{"formula": "diamond (111)–FeB₄ interface", "xc": "ML-r2SCAN with HSE06 band edges", "remark": "this method failed a lab check", "n-type Schottky barrier height [eV]": 4.6}